A: Re2I4O5 has an ML-estimated volume per atom of 26 Å³/atom.
A: Cd2Se2C3Cl10N2 has an ML-estimated volume per atom of 25 Å³/atom.
A: SrCu2As2O8 has an ML-estimated volume per atom of 13.4 Å³/atom.
A: Ba1.6Sr0.4Y2Au4O11 has an ML-estimated volume per atom of 15.0 Å³/atom.